KTl₂ScCl₆ (R-3) by ML-r²SCAN+rVV10 => distance to the next conduction band 0.02 eV
C₆H₁₆I₄O₂Pb (P2₁/c) by ML-r²SCAN+rVV10 => distance to the next conduction band 0.02 eV
Ga₂TeS₂ (Cc) by ML-r2SCAN => distance to the next conduction band 0.34 eV
Sr-hardystonite (Sr₂ZnSi₂O₇) by ML-r²SCAN+rVV10 => distance to the next conduction band 2.04 eV
ScPuI₆ (P31m) by ML-r²SCAN+rVV10 => distance to the next conduction band 0.07 eV
HInCl4 (P-42c) by ML-r²SCAN+rVV10 => distance to the next conduction band 0.96 eV
Na₄Sr₂SnP₄ (Cc) by ML-r²SCAN+rVV10 => distance to the next conduction band 0.67 eV
CsAuZn₂I₈ (R-3) by ML-r²SCAN+rVV10 => distance to the next conduction band 1.61 eV
Ba₁₂Sr₄Sn₄Te₅Se₁₅ (P2₁/c) by ML-r²SCAN+rVV10 => distance to the next conduction band 0.01 eV
Sr₆YGa(AlO₃)₆ (R-3) by ML-r2SCAN => distance to the next conduction band 1.27 eV
C₁₂H₂₂N₂O₂Hf₂ (Pmn2₁) by ML-r²SCAN+rVV10 => distance to the next conduction band 0.00 eV
Zn₃Pa₂O₈ (C2/c) by ML-r2SCAN => distance to the next conduction band 0.05 eV
SnTeS (F-43m) by ML-r2SCAN => distance to the next conduction band 0.84 eV
Rb₃NbOSe₃ (R3m) by ML-r²SCAN+rVV10 => distance to the next conduction band 0.05 eV
Ca₄Gd₄SnO₁₂ (Fddd) by ML-r2SCAN => distance to the next conduction band 0.66 eV
C₂₂H₁₈O₈ (P-1) by ML-r2SCAN => distance to the next conduction band 0.26 eV
Na₂B₂S₇ (C2/c) by ML-r²SCAN+rVV10 => distance to the next conduction band 0.08 eV
Cs₂AlHF₄ (P4/mmm) by ML-r2SCAN => distance to the next conduction band 1.08 eV
CsAuH₃ (I4/mmm) by ML-r2SCAN => distance to the next conduction band 0.94 eV
CsK2RbZr2S6 (C2/c) by ML-r²SCAN+rVV10 => distance to the next conduction band 0.10 eV
C₂H₈Y₂F₆LiAgO (Cmcm) by ML-r²SCAN+rVV10 => distance to the next conduction band 0.55 eV
Al₂Cr₂GaMoBr₈Cl₄ (P-1) by ML-r²SCAN+rVV10 => distance to the next conduction band 0.38 eV
Mn₃₀H₂₆C₁₂N₉Cl₃ (P-1) by ML-r²SCAN+rVV10 => distance to the next conduction band 0.12 eV
Li₆H₄S (Cmcm) by ML-r2SCAN => distance to the next conduction band 0.15 eV